Estimates from a network trained on simulations for real and hypothetical materials.

When a stack of two InSiSe3 monolayers is calculated with ML-r²SCAN+rVV10 (remark: this method failed a lab check), the energy per unit area required to separate the layers is 0.251 J m-2.